These calculated values have been blurred a little, so none is exact

approximate HSE06 hybrid DFT gives Mg on C's site next to Sn on C's site in C (space group Fd-3m) a transition level above valence band (+1/0) of 1.12 eV.